Machine-learning estimates for materials that may not exist:

LiGaSeS (I212121) by ML-HSE => electronic permittivity 4.84
Bi2Li4Sr (Ccc2, no. 37) by ML-r²SCAN => electronic permittivity 9.6
Sr5Sb2O2 (P4/mmm) by ML-HSE06, on the structure from r²SCAN => electronic permittivity in HSE06 6.32
Li4Al3Rh3O11 (P-1) by ML-r²SCAN => electronic permittivity 4.66
CsAg2AsO4 (C2) by ML-HSE => electronic permittivity 3.22
BeSe4Zn3 (P-43m, no. 215) by ML-r²SCAN => electronic permittivity by r2SCAN 6.17
Ce2EuSi2S8 (Cc) by ML-r²SCAN => electronic permittivity 6.40
Tb7ScTi8O28 (P21/c) by ML-HSE => electronic permittivity 4.74
CrF6Fe (C2/m, no. 12) by ML-HSE => electronic permittivity 2.57
Ag3O2Rb (Ibam, no. 72) by ML-r²SCAN => electronic permittivity 5.15
BiCrO6Sb (C2, no. 5) by ML-r²SCAN+U and HSE06 => electronic permittivity 5.65
Ag2GeS2Se (Cmc2_1, no. 36) by ML-r²SCAN => electronic permittivity by r2SCAN 7.85
H3LiO6Se2 (P2_1/c, no. 14) by ML-HSE => electronic permittivity 2.83
AlMgO4Rh (Imma, no. 74) by ML-HSE => electronic permittivity 3.98
Ag24P7SbSe32 (P2_1/c, no. 14) by ML-r²SCAN => electronic permittivity by r2SCAN 8.9
SrOH·H2O (C2/m, no. 12) by ML-HSE => electronic permittivity 2.58